Machine-learning estimates, not calculations

## cotunnite-type BaH2(001)/cubic YNiBi(100) stack
ML-estimated r²SCAN+rVV10 results
work of separation: 1.24 J/m^2

## tetragonal W2B(101)/TiAl3-type NbGa3(112) stack
ML-estimated r²SCAN+rVV10 results
work of separation: 3.89 J/m^2

## TaN(11-20) (P-6m2)/hexagonal WSe2(0001) stack
ML-estimated r²SCAN+rVV10 results
remark: this method failed a lab check: work of separation
work of separation: 1.18 J/m^2

## P63/mmc NbSe2(0001) on Fdd2 Y3Ge5(010)
ML-estimated r²SCAN+rVV10 results
work of separation: 1.12 J/m^2

## Cmcm LaRh(010) on P4/nmm CuMnAs(001)
ML-estimated r²SCAN+rVV10 results
work of separation: 2.39 J/m^2

## Os(0001) on a NaTaO3(010) substrate
ML-estimated r²SCAN+rVV10 results
remark: this method failed a lab check: a work of adhesion's change between two substrates
work of separation: 0.95 J/m^2

## AlB2-type YbSi2(10-11)/hexagonal Ti2AlC(0001) stack
ML-estimated r²SCAN+rVV10 results
work of separation: 3.55 J/m^2

## hexagonal TiB2(0001)/tetragonal CoSn2(100) stack
ML-estimated r²SCAN+rVV10 results
work of separation: 3.08 J/m^2

## cubic Ar(100)/cubic BaF2(111) stack
ML-estimated r²SCAN+rVV10 results
work of separation: 0.1 J/m^2

## Fm-3m DyH2(110) on I41/a SrMoO4(112)
ML-estimated r²SCAN+rVV10 results
remark: this method failed a lab check: work of separation
work of separation: 1.25 J/m^2

## Fe2P-type Pd2Si(10-10)/tetragonal RbAlF4(111) stack
ML-estimated r²SCAN+rVV10 results
remark: this method failed a lab check: work of separation
work of separation: 0.4 J/m^2

## hexagonal Ta5N6(10-10)/orthorhombic AlGaN2(100) [wurtzite (11-20)] stack
ML-estimated r²SCAN+rVV10 results
remark: this method failed a lab check: work of separation
work of separation: 3.22 J/m^2

## trigonal Te(10-10)/tetragonal Ba2SnO4(001) stack
ML-estimated r²SCAN+rVV10 results
work of separation: 0.36 J/m^2

## orthorhombic perovskite BaPbO3(001)/t-HfO2(100) stack
ML-estimated r²SCAN+rVV10 results
work of separation: 2.21 J/m^2

## P4/mmm MnPd(001) on Pm-3m KTaO3(100)
ML-estimated r²SCAN+rVV10 results
remark: this method failed a lab check: work of separation
work of separation: 0.75 J/m^2

## cubic TbHg(111)/orthorhombic ScSi(010) stack
ML-estimated r²SCAN+rVV10 results
work of separation: 2.01 J/m^2

## CsCl-type TiRe(110)/tetragonal SnO2(100) stack
ML-estimated r²SCAN+rVV10 results
remark: this method failed a lab check: work of separation
work of separation: 3.96 J/m^2

## tetragonal Ta2Si(101)/hexagonal WB2(0001) stack
ML-estimated r²SCAN+rVV10 results
work of separation: 4.97 J/m^2

## cubic MgSe(100)/cubic InAs(100) stack
ML-estimated r²SCAN+rVV10 results
work of separation: 0.41 J/m^2

## L12-ordered CuAu3(110)/Cu3Au-type NbIr3(100) stack
ML-estimated r²SCAN+rVV10 results
work of separation: 4.26 J/m^2

## cubic V3Sn(110)/tetragonal Ta3B2(100) stack
ML-estimated r²SCAN+rVV10 results
work of separation: 6.17 J/m^2

## P4/nmm LaCuOS(001) on Fd-3m Si(100)
ML-estimated r²SCAN+rVV10 results
work of separation: 2.55 J/m^2

## R-3m LiRhO2(10-14) on Fm-3m LiI(100)
ML-estimated r²SCAN+rVV10 results
work of separation: 0.69 J/m^2

## orthorhombic YSi(001)/body-centered cubic Ta(110) stack
ML-estimated r²SCAN+rVV10 results
work of separation: 3.09 J/m^2

## monoclinic Ni3Sn4(001)/trigonal HfSe2(0001) stack
ML-estimated r²SCAN+rVV10 results
remark: this method failed a lab check: work of separation
work of separation: 0.55 J/m^2

## P4/mmm CoPt(001) on Pm-3m Ni3Si(111)
ML-estimated r²SCAN+rVV10 results
work of separation: 4.37 J/m^2

## monoclinic CuAl(10-1)/antifluorite Ir2P(100) stack
ML-estimated r²SCAN+rVV10 results
work of separation: 5.3 J/m^2

## monoclinic CuAl(11-2)/rhombohedral MoS2(0001) stack
ML-estimated r²SCAN+rVV10 results
remark: this method failed a lab check: work of separation
work of separation: 0.64 J/m^2

## Mn5Si3-type Ti5Si3(10-11)/monoclinic Ba2Bi2O5(10-1) stack
ML-estimated r²SCAN+rVV10 results
remark: this method failed a lab check: work of separation
work of separation: 2.07 J/m^2

## cubic PbS(110)/tetragonal SrS2(001) stack
ML-estimated r²SCAN+rVV10 results
work of separation: 0.68 J/m^2

## B2 NdCd(100)/H-phase Ti2AlN(10-10) stack
ML-estimated r²SCAN+rVV10 results
work of separation: 1.94 J/m^2

## orthorhombic Nb3B4(001)/L12 PaIr3(100) stack
ML-estimated r²SCAN+rVV10 results
work of separation: 5.15 J/m^2